Estimated by a model fitted to DFT

According to surrogate HSE, Mn_i-V_Hf in monoclinic hafnium oxide has a binding energy for neutral pair from neutral constituents (positive = bound) of 7.5 eV.
According to ML-estimated HSE, Cr migration by the interstitial mechanism in ZnTe (space group F-43m) (zinc-blende, charge 0) has a migration barrier of 0.74 eV.